A fitted model's guesses:

With ML-r2SCAN, we obtain for amorphous Ta$_{2}$O$_{5}$-Bi$_{2}$O$_{3}$-Sc$_{2}$O$_{3}$-SiO$_{2}$ (27.6 mol% Bi$_{2}$O$_{3}$, 27.6 mol% SiO$_{2}$ and 14.7 mol% Sc$_{2}$O$_{3}$, balance Ta$_{2}$O$_{5}$) (remark: a learned potential made the glass) a static dielectric constant of 19. With ML-r2SCAN+rVV10, we obtain for CaMgSnAs2 (Cmc21) a mean electron mass of 0.4 electron masses. With ML-r2SCAN, we obtain for La2SiTe (I41/amd) a bulk modulus of 55 GPa. With ML-HSE06, we obtain for monoclinic Co$_{3}$Ti$_{3}$Te$_{2}$O$_{16}$ (Cm) a predicted band gap of 1.7 eV. With ML-r2SCAN+rVV10, we obtain for orthorhombic BiSb$_{3}$Te$_{6}$ (Pmc2$_{1}$) an energy of formation of -0.1 eV per atom. Calculations on hexagonal Ti$_{6}$Si$_{2}$P (P-62m) with ML-r2SCAN yield a plasma frequency of 2.4 eV. With ML-r2SCAN, we obtain for monoclinic Sn(BrO$_{3}$)$_{2}$·H$_{2}$O (C2/c) an electronic permittivity of 3.0. With ML-r2SCAN, we obtain for tetragonal IrMg$_{2}$Zn$_{5}$ (I4/mmm) a predicted band gap of 0.0 eV. With ML-r2SCAN+rVV10, we obtain for the (1-10) surface of Ca3Ge2O7 (P-1) an ionization potential of 6.0 eV. Calculations on Fm-3m Ag(111) on P2/c LuTaO4(010) with ML-r2SCAN+rVV10 (remark: this method failed a lab check) yield a work of separation of 0.5 J/m². With ML-r2SCAN+rVV10 with HSE06 band edges, we obtain for I4/mmm MoSi2(001) on P63/mmc BN(0001) (remark: this method failed a lab check) an electron barrier of 3.3 eV. With ML-DD-RSH-CAM, we obtain for a $\mathrm{V_{Si}}$ center in monoclinic ordered K$_{0.75}$Na$_{0.25}$Si (P2$_{1}$/c) (remark: further charges may be stable) a transition level above valence band (+1/0) of 1.0 eV. Calculations on the graphite/1L-PbI$_{2}$ junction with ML-r2SCAN+rVV10 with HSE06 band edges (remark: this method failed a lab check) yield an electron barrier of 0.2 eV. With ML-r2SCAN, we obtain for a dilute Se solute in Ta (Im-3m) a heat of solution from its element of 0.1 eV. Calculations on amorphous Se$_{79}$Si$_{14}$Ge$_{7}$ with ML-r2SCAN+D3 (remark: a learned potential made the glass) yield a predicted gap without tail states of 1.9 eV. Calculations on K vacancy in KSi8As3 (C2/m) with ML-HSE06 (remark: further charges may be stable) yield a transition level above valence band (0/-1) of 0.0 eV. Calculations on Mg3ScN3 (P63/mcm) with ML-r2SCAN (remark: without LO-TO splitting) yield a top optical phonon of 696 cm⁻¹. Calculations on the (31-2) surface of DyMoO4F (C2/m) with ML-r2SCAN (remark: 4f levels left out) yield an ionization potential of 8.3 eV. Calculations on a neutral S vacancy in Pd5CdS (P4/mmm) (S-rich) with ML-r2SCAN yield a defect formation energy of 2.4 eV. With ML-r2SCAN, we obtain for cubic Ti$_{4}$Mn$_{3}$NbW$_{3}$N (Fm-3m) a plasma frequency of 2.1 eV. With ML-r2SCAN, we obtain for NiRu3Mg4 (I4/mmm) an energy of formation of 0.0 eV per atom. Calculations on tetragonal Ti$_{5}$Re$_{4}$Al(1 1 1) (P4/m) with ML-r2SCAN yield a work function of 4.1 eV. With ML-r2SCAN+rVV10 with HSE06 band edges, we obtain for a $\mathrm{I_{Te}}$ center in cubic ordered Mg$_{0.75}$Cd$_{0.25}$Te (P-43m) (growth conditions most conducive to defect formation) (remark: further charges may be stable) a formation energy with Fermi level in mid gap of 0.3 eV. With ML-r2SCAN, we obtain for trigonal Ta$_{6}$AlB$_{8}$O$_{3}$(01-11) (P-3m1) a work function of 4.2 eV.